Values estimated by a neural network for known or invented materials:

## PdBi2 on Ge(110)
ML-r2SCAN results
interfacial energy per unit area (γ_int): 0.64 J m-2

## Ni2B deposited on InAlAs2 (001)
ML-r2SCAN results
interfacial energy per unit area (γ_int): 1.31 J m-2

## YAu deposited on ZnS (001)
ML-r2SCAN results
interfacial energy per unit area (γ_int): -1.34 J m-2

## TaIr on F-terminated diamond(110)
ML-r2SCAN results
interfacial energy per unit area (γ_int): -2.15 J m-2

## Nb3Pt deposited on 6H-SiC (0001)
ML-r2SCAN results
interfacial energy per unit area (γ_int): 1.62 J m-2

## YSn3 deposited on BP (110)
ML-r2SCAN results
interfacial energy per unit area (γ_int): 1.04 J m-2

## V3B2 on AlGaAs2(001)
ML-r2SCAN results
interfacial energy per unit area (γ_int): 1.53 J m-2

## Nb3Sn deposited on β-Ga2O3 (001)
ML-r2SCAN results
interfacial energy per unit area (γ_int): -0.11 J m-2

## Er3Si5 deposited on GaN (10-10)
ML-r2SCAN results
interfacial energy per unit area (γ_int): 0.12 J m-2

## NbPtSi deposited on GaP (001)
ML-r2SCAN results
interfacial energy per unit area (γ_int): 1.23 J m-2

## Cr3Ga deposited on InAlAs2 (110)
ML-r2SCAN results
interfacial energy per unit area (γ_int): 1.65 J m-2

## Ta3B4 on ZnO(0001)
ML-r2SCAN results
interfacial energy per unit area (γ_int): -0.79 J m-2

## V2C deposited on ZnSe (110)
ML-r2SCAN results
interfacial energy per unit area (γ_int): 1.52 J m-2

## Ag3Sb deposited on AlN (000-1)
ML-r2SCAN results
interfacial energy per unit area (γ_int): 1.85 J m-2

## V3Pd on AlAs(001)
ML-r2SCAN results
interfacial energy per unit area (γ_int): 0.82 J m-2

## ScIr on 6H-SiC(0001)
ML-r2SCAN results
interfacial energy per unit area (γ_int): 1.69 J m-2

## MoIr deposited on AlAs (110)
ML-r2SCAN results
interfacial energy per unit area (γ_int): 1.25 J m-2

## V2H deposited on InGaAs2 (110)
ML-r2SCAN results
interfacial energy per unit area (γ_int): 0.85 J m-2

## ZrMo2 deposited on BAs (001)
ML-r2SCAN results
interfacial energy per unit area (γ_int): 0.46 J m-2

## MnSi on ZnSe(001)
ML-r2SCAN results
interfacial energy per unit area (γ_int): 2.22 J m-2

## ScCo2 on Si(111)
ML-r2SCAN results
interfacial energy per unit area (γ_int): -0.18 J m-2

## LaTe deposited on Si (110), with Ir segregation
ML-r2SCAN results
interfacial energy per unit area (γ_int): 0.44 J m-2

## W deposited on InGaAs2 (110)
ML-r2SCAN results
interfacial energy per unit area (γ_int): 1.87 J m-2

## LaNi3 deposited on BP (110)
ML-r2SCAN results
interfacial energy per unit area (γ_int): 0.12 J m-2

## Rh2Ge on InAs(001)
ML-r2SCAN results
interfacial energy per unit area (γ_int): 0.77 J m-2

## Fe5Y4 deposited on Si (110)
ML-r2SCAN results
interfacial energy per unit area (γ_int): -0.16 J m-2

## NbH2 deposited on Ge (001)
ML-r2SCAN results
interfacial energy per unit area (γ_int): 1.15 J m-2

## CaPb3 on diamond(111)
ML-r2SCAN results
interfacial energy per unit area (γ_int): 3.39 J m-2

## ScCo2 deposited on GaAs (001)
ML-r2SCAN results
interfacial energy per unit area (γ_int): 0.23 J m-2

## Ti3Sb deposited on InGaP2 (110)
ML-r2SCAN results
interfacial energy per unit area (γ_int): -0.48 J m-2

## Mo3P on ZnO(0001)
ML-r2SCAN results
interfacial energy per unit area (γ_int): 0.76 J m-2

## Fe3Si deposited on 6H-SiC (0001)
ML-r2SCAN results
interfacial energy per unit area (γ_int): 2.92 J m-2